ML-r²SCAN gives CuFeF6 in R-3 an electronic permittivity of 4.33. ML-r²SCAN predicts that MoCrCa6N8 in P21/c has an electronic permittivity of 5.71. ML-HSE06+D3 predicts that C2OSeS in P-1 has an electronic permittivity of 3.90. ML-r²SCAN predicts that Ga2MgSi2O8 in R3 has an electronic permittivity by r2SCAN of 2.66. ML-r²SCAN predicts that TiHf2O6 in Cc has an electronic permittivity of 5.07. ML-r2SCAN and r2SCAN+rVV10 gives Al2CaTe2Se3 in Cccm an electronic permittivity of 7.26. ML-HSE06 predicts that RbGaHTa3O10 in C2 has an electronic permittivity of 3.86. ML-HSE06, on the structure from r2SCANh gives V8O13 in R-3 an electronic permittivity in HSE06 of 8.0. ML-r²SCAN gives In6Ge3Te4S2 in P63 an electronic permittivity by r2SCAN of 11.3. ML-r²SCAN gives Al2FeZnTe6 in P1 an electronic permittivity of 11.1. ML-r²SCAN predicts that Ga2Dy2SrO7 in I4/mmm has an electronic permittivity of 4.09. ML-r²SCAN predicts that Be2B2O5 in C2 has an electronic permittivity of 2.92. ML-r²SCAN predicts that Rh3GaAl2O9 in I4 has an electronic permittivity of 5.81. ML-r2SCAN and r2SCAN+rVV10 predicts that Fe3Se4S2 in Pm has an electronic permittivity of 16.8. ML-HSE06 predicts that ZnBaSbTe4 in C2/m has an electronic permittivity of 10.6. ML-r²SCAN gives TiYF7 in P21 an electronic permittivity by r2SCAN of 2.41. ML-r²SCAN predicts that Sr2Ga2S5 in P63/mmc has an electronic permittivity by r2SCAN of 4.77. ML-HSE06 predicts that Bi2SiO4S in Pbcm has an electronic permittivity of 5.70. ML-r²SCAN gives Y3Ga2SbTe8 in C2/m an electronic permittivity of 10.6. ML-HSE06, on the structure from r2SCAN+U gives Zr2GdNaO6 in Pmn21 an electronic permittivity of 4.09. ML-HSE06, on the structure from r2SCAN+rVV10 gives Cd3MgCa2Te6 in P-42m an electronic permittivity in HSE06 of 5.47. ML-HSE06 gives Ag3InV2O8 in C2/m an electronic permittivity of 4.36. ML-HSE06 predicts that MoVBaO6 in P-1 has an electronic permittivity of 4.21. ML-HSE06 predicts that Mg2FeO5Ga in P1 has an electronic permittivity of 3.80. ML-r²SCAN gives ScAuSeS in C2/m an electronic permittivity of 8.3. ML-r²SCAN predicts that LuKGeS3 in P21/m has an electronic permittivity by r2SCAN of 5.72. ML-r²SCAN gives SnCd4Ge3N8 in P1 an electronic permittivity of 6.60. ML-PBE0 gives NiLuRbF6 in Pnma an electronic permittivity of 2.14. ML-r²SCAN predicts that Li2MgGeO4 (lithium magnesium germanate) in Pc has an electronic permittivity of 2.80. ML-HSE06 gives ZnMgGe2 in Pna21 an electronic permittivity of 14.0. ML-r2SCAN and r2SCAN+rVV10 predicts that Li3LuP2 in P-3m1 has an electronic permittivity of 9.7. ML-HSE06, on the structure from r2SCAN predicts that Sr2B6O11 in P2/c has an electronic permittivity in HSE06 of 2.64.